Estimates for ideal, clean interfaces

Pm-3m RuAl(100) on Cmcm TaB(001); surrogate r2SCAN+rVV10; work of separation: 6.28 J/m²
P6/mmm LaZn5(0001) on I4/mcm Ir3Si(101); surrogate r2SCAN+rVV10; work of separation: 4.09 J/m²
cubic GaAs (110)/orthorhombic LiC (011); surrogate r2SCAN+rVV10; work of separation: 0.38 J/m²
Pm-3m LaPd3(100) on Pmmm KAuO2(010); surrogate r2SCAN+rVV10 (remark: this method failed a lab check: work of separation); work of separation: 0.4 J/m²
cubic PdCu₃ (100)/tetragonal Ba₂Nb₅O₉ (001); surrogate r2SCAN+rVV10; work of separation: 1.49 J/m²
tetragonal K₂PdCl₄ (100)/tetragonal AgAlSe₂ (101); surrogate r2SCAN+rVV10; work of separation: 0.23 J/m²
tetragonal MnGa (001)/orthorhombic Ag₃Sn (100); surrogate r2SCAN+rVV10; work of separation: 2.53 J/m²
Co (0001)–YAlO₃ (100) interface; surrogate r2SCAN+rVV10 (remark: this method failed a lab check: a work of adhesion's change between two substrates); work of separation: 1.38 J/m²
TiSi₂ (010) (Cmcm)/cubic AlP (110); surrogate r2SCAN+rVV10 (remark: this method failed a lab check: work of separation); work of separation: 1.78 J/m²
fcc Cu (100)/orthorhombic Hf₃AlN (010); surrogate r2SCAN+rVV10; work of separation: 4 J/m²
t-ZrO₂ (001)/orthorhombic CaH₂ (001); surrogate r2SCAN+rVV10; work of separation: 1.09 J/m²
Fm-3m Ni(110) on Pm-3m BaZrO3(110); surrogate r2SCAN+rVV10 (remark: this method failed a lab check: work of separation); work of separation: 1.77 J/m²
L12 PaIr₃ (110)/tetragonal ZnSnAs₂ (110); surrogate r2SCAN+rVV10 (remark: this method failed a lab check: work of separation); work of separation: 3.45 J/m²
hexagonal NbAu₂ (11-20)/hexagonal WSe₂ (0001); surrogate r2SCAN+rVV10 (remark: this method failed a lab check: work of separation); work of separation: 1.09 J/m²
rhombohedral MgPdF₆ (0001)/palmierite-type Ba₃P₂O₈ (0001); surrogate r2SCAN+rVV10; work of separation: 0.82 J/m²
I-42d CuAlS2(110) on Fm-3m SnF3(100); surrogate r2SCAN+rVV10; work of separation: 0.87 J/m²